# ML estimates for known or invented materials (not calculations)

ML-HSE06 + spin-orbit coupling run on InP/In0.625Ga0.375As on AlAs0.5625Sb0.4375(001) (remark: this method failed a lab check) finished: CBO (second layer relative to the first layer) = -0.4 eV
ML-HSE06 + spin-orbit coupling run on In0.1875Al0.25Ga0.5625As/In0.4375Al0.5625As0.5P0.5 heterostructure on InSb(001) (remark: this method failed a lab check) finished: VBO (first layer relative to the second layer) = 0.3 eV
ML-DFT (r2SCAN) run on orthorhombic CrLiSiO4 (Pnma) finished: predicted band gap = 2.9 eV
ML-hybrid DFT (HSE06) run on monoclinic PbLiH2SI3 (Cc) finished: predicted band gap = 3.3 eV
ML-r2SCAN+rVV10 with HSE06 band edges run on F-43m InSb(110) on Pa-3 PtP2(110) finished: VBO (film relative to the substrate) = 0.4 eV
ML-hybrid DFT (HSE06) run on tetragonal Zn5P2Se2 (111) surface (P-4m2), from the bulk band edges finished: ionisation energy = 5.3 eV
ML-DFT (r2SCAN) run on tetragonal Al2P3 (101) surface (P4/nmm) finished: surface energy σ = 0.6 J/m2
ML-DFT (r2SCAN) run on monoclinic Ir4Sn7Cu49Zn5 (C2/m) finished: Drude plasma energy ħΩ_p = 4.3 eV